Properties predicted by machine learning for real and hypothetical materials (not first-principles results).

When a magnesium substitutional on copper in chalcopyrite-type CuPN2 is calculated with an ML model of the study of a defect (r2SCAN+rVV10, against HSE06's band edges, with one trapped carrier's self-interaction removed) (remark: further charges may be stable), the defect's formation energy in mid-gap, under the growth that favours it is 1.39 eV.
When F on O's site in Y2TiO5 (Pnma) (in the growth that favours it most) is calculated with ML-r2SCAN with HSE06 band edges (remark: further charges may be stable), the formation energy with Fermi level in mid gap is -1.20 eV.